Approximate values from a learned model for possibly hypothetical materials (not simulated directly)

[ML-r²SCAN] MnO2 [P21/c], (100) surface, from the bulk band edges: ionization potential = 7.70 eV
[ML-HSE06] melt-quenched amorphous Ge0.92Sc0.08Ox (remark: a learned potential made the glass): estimated gap with tail states = 4.79 eV
[ML-r²SCAN] Sn1 Sr2(101) [No. 62], from the bulk band edges: ionization potential = 2.96 eV
[ML-HSE06] SrCuHO2 [P4/mmm]: electronic permittivity = 4.51